Estimated by a model fitted to DFT

Q: What does surrogate r2SCAN+rVV10 give for the BaF2 (111)/SiC (110) [F-43m] interface?
A: The work of separation is 1.17 J m⁻².

Task: estimate the surrogate r2SCAN+rVV10 result for the PdAs2 (100)/hexagonal NbN (10-10) interface.
Answer: work of separation 1.12 J m⁻²

Task: estimate the surrogate r2SCAN+rVV10 result for the bcc W (111)/Li3Sb (111) interface (remark: this method failed a lab check: work of separation).
Answer: work of separation 2.24 J m⁻²

Q: What does surrogate r2SCAN+rVV10 give for the Si (100)/FeGa3 (001) interface?
A: The work of separation is 2.21 J m⁻².

Task: estimate the surrogate r2SCAN+rVV10 result for C2/m Pt3Si(11-1) on C2/c CaGa4O7(100) (remark: this method failed a lab check: work of separation).
Answer: work of separation 1.89 J m⁻²

Q: What does surrogate r2SCAN+rVV10 give for P6/mmm NdGa2(10-12) on Im-3m Ta(110)?
A: The work of separation is 3.15 J m⁻².

Q: What does surrogate r2SCAN+rVV10 give for I-43d Y2C3(110) on P-4m2 AlInAs2(100) [zincblende (110)] (remark: this method failed a lab check: work of separation)?
A: The work of separation is 1.86 J m⁻².

Q: What does surrogate r2SCAN+rVV10 give for the Ti3InN (110)/FeNi3 (110) interface?
A: The work of separation is 4.55 J m⁻².

Q: What does surrogate r2SCAN+rVV10 give for the Nb3B4 (001)/BaF2 (110) interface (remark: this method failed a lab check: work of separation)?
A: The work of separation is 0.81 J m⁻².

Task: estimate the surrogate r2SCAN+rVV10 result for I4/mmm TiAl3(001) on P4/mbm Nb3Si2(111).
Answer: work of separation 3.37 J m⁻²

Q: What does surrogate r2SCAN+rVV10 give for Cmcm NiB(010) on R-3m B13C2(0001)?
A: The work of separation is 2.75 J m⁻².

Q: What does surrogate r2SCAN+rVV10 give for Pnnm FeP2(101) on P-4m2 Ga2AsP(001) [zincblende (100)]?
A: The work of separation is 1.82 J m⁻².

Task: estimate the surrogate r2SCAN+rVV10 result for the KTbS2 (10-14)/LiF (100) interface.
Answer: work of separation 0.31 J m⁻²

Q: What does surrogate r2SCAN+rVV10 give for I4/mmm WSi2(001) on F-43m YNiSb(110) (remark: this method failed a lab check: work of separation)?
A: The work of separation is 2.5 J m⁻².

Task: estimate the surrogate r2SCAN+rVV10 result for Pm-3n Mo3Si(100) on Pm-3n V3Sb(100).
Answer: work of separation 5.07 J m⁻²

Q: What does surrogate r2SCAN+rVV10 give for the CrB-type VB (111)/CuZn (110) interface (remark: this method has passed no lab check, and failed one on pairs that react)?
A: The work of separation is 3.41 J m⁻².

Task: estimate the surrogate r2SCAN+rVV10 result for the Cr2AlC (0001)/Zr (10-10) interface.
Answer: work of separation 4.47 J m⁻²

Q: What does surrogate r2SCAN+rVV10 give for Pm-3m AuZn(100) on P4/mmm SrNb4O6(001)?
A: The work of separation is 1.37 J m⁻².

Q: What does surrogate r2SCAN+rVV10 give for the BeSe (110)/InNbO4 (010) interface?
A: The work of separation is 1.16 J m⁻².

Q: What does surrogate r2SCAN+rVV10 give for the hexagonal La (0001)/GaS (0001) interface (remark: this method failed a lab check: work of separation)?
A: The work of separation is 1.06 J m⁻².

Q: What does surrogate r2SCAN+rVV10 give for the Ti2AlC (0001)/PdCu3 (111) interface?
A: The work of separation is 4.43 J m⁻².

Task: estimate the surrogate r2SCAN+rVV10 result for Mg(0001) on ZrO2(100) (polar orthorhombic hafnia structure) (remark: this method failed a lab check: a work of adhesion's change between two substrates).
Answer: work of separation 1 J m⁻²

Q: What does surrogate r2SCAN+rVV10 give for I4/mmm In(101) on R-3m Bi(0001)?
A: The work of separation is 0.56 J m⁻².

Q: What does surrogate r2SCAN+rVV10 give for the TiS2 (0001)/InSiTe3 (0001) interface?
A: The work of separation is 0.3 J m⁻².

Task: estimate the surrogate r2SCAN+rVV10 result for the CuAl2 (211)/ThSe (100) interface.
Answer: work of separation 1.69 J m⁻²

Q: What does surrogate r2SCAN+rVV10 give for the Ni3N (0001)/BaTe3 (101) interface (remark: this method failed a lab check: work of separation)?
A: The work of separation is 2.17 J m⁻².

Q: What does surrogate r2SCAN+rVV10 give for the FeB (210)/CuTe (001) interface?
A: The work of separation is 0.62 J m⁻².

Q: What does surrogate r2SCAN+rVV10 give for P63/mmc Zn(10-10) on Pm-3m TmIn3(100)?
A: The work of separation is 1.65 J m⁻².

Q: What does surrogate r2SCAN+rVV10 give for the LaMg3 (111)/MgAg (111) interface?
A: The work of separation is 2.13 J m⁻².

Task: estimate the surrogate r2SCAN+rVV10 result for the Nd2S3 (101)/GaAs (110) interface.
Answer: work of separation 0.54 J m⁻²

Task: estimate the surrogate r2SCAN+rVV10 result for Cmce P(010) on Pnma NaMgF3(010).
Answer: work of separation 0.31 J m⁻²

Task: estimate the surrogate r2SCAN+rVV10 result for the Co2B (101)/monoclinic BiVO4 (110) interface (remark: this method failed a lab check: work of separation).
Answer: work of separation 1.28 J m⁻²